Estimates for ideal, clean interfaces

Task: estimate the surrogate r²SCAN+rVV10 result for SnO2(101) with a Pt3Sn(111) overlayer (remark: this method failed a lab check: a work of adhesion's change between two substrates).
Answer: work of separation (WoS) 2 J m⁻²

Q: What does surrogate r²SCAN+rVV10 give for orthorhombic Y4C5(100) deposited on FeB-type ZrGe(001)?
A: The work of interfacial separation is 1.4 J m⁻².